Learned estimates of DFT results for possibly hypothetical materials:

ML-DFT-r2SCAN gives dilute-limit Ta incorporation in ruthenium metal in P6₃/mmc an E_sol relative to the pure solute element of -0.7 eV. ML-DFT-r2SCAN predicts that dilute-limit Se incorporation in zirconium in P6₃/mmc has an E_sol relative to the pure solute element of -1.2 eV. ML-r²SCAN+rVV10 gives Y₂SiTe₅ in P2/m a predicted band-gap energy of 0.5 eV. ML-DFT-r2SCAN gives IrSn2 on β-Ga2O3(100) an interface energy per unit area of 1.3 J m⁻². ML-r²SCAN with HSE06 band edges gives SiGe(110) contacted by HfIr₃ (remark: this method failed a lab check) an n-type barrier height of 0.7 eV. ML-DFT-r2SCAN gives a (102)-oriented YIrIn₅ surface in P4/mmm a WF of 4.0 eV. ML-r²SCAN+rVV10 predicts that melt-quenched amorphous titanium lead niobium oxide (Ti₀.₈Pb₀.₁₂Nb₀.₀₈O₁.₉₂) (remark: a learned potential made the glass) has an E of 101 GPa. ML-r²SCAN+rVV10 predicts that Na(110) bonded to tugarinovite-type MoO₂(010) (remark: this method failed a lab check) has a work of separation (WoS) of 1.5 J m⁻². ML-DFT-PBEsol predicts that Ta₁₂VAl₅C₆ in P6̄2m has a shear modulus G of 123 GPa. ML-DFT-r2SCAN gives YZrSc₃InGa₄Co₂ in P4/mmm a free-carrier plasma frequency of 3.0 eV. ML-DFT-r2SCAN predicts that the largely disordered Ba₃Al–Al₂O₃ interface (remark: a learned potential made the glass) has an unrelaxed work of separation of 2.7 J m⁻². ML-DFT-r2SCAN gives the (100) surface plane of strontium molybdate(VI) in I4₁/amd (from the bulk band edges) a valence band maximum below the vacuum level of 8.0 eV.